Predictions of a model fitted to DFT for materials that may not exist.

non-crystalline GeSiSb (atomic ratio Ge:Si:Sb = 24:20:56) / an ML model of a learned potential / mass density ρ_m: 5.18 g cm⁻³
α-germanium nitride, nitrogen-on-germanium antisite / ML-r²SCAN with HSE06 band edges (remark: further charges may be stable) / acceptor ionization energy (0/1−): 2.56 eV
trigonal Lu3Na3Cs4Te12 (space group P312), zirconium substitutional on lutetium / ML-DD-RSH-CAM (remark: further charges may be stable) / (1+/0) level relative to the valence band maximum: 1.16 eV
hexagonal palladium (space group P63/mmc), dilute Hf dopant / ML-r²SCAN / solution energy referenced to the solute's elemental chemical potential: -3.67 eV
Ba3W2O9 (space group R-3c), interstitial H, in the growth that favours it most / ML-r²SCAN with HSE06 band edges (remark: further charges may be stable) / E_form (E_F at midgap): 0.53 eV
film of SrPt on amorphous HfO2 / ML-r²SCAN (remark: a learned potential made the glass; this method failed a lab check) / effective work function of the metal on the dielectric: 3.38 eV
Ba2Y2S5 (space group Pmc21) / ML-r²SCAN / modulus of rigidity (G): 28.9 GPa
PdHg(101)/ZnWO4(110) contact / ML-r²SCAN+rVV10 with HSE06 band edges (remark: this method failed a lab check) / Schottky barrier height for electrons: 0.71 eV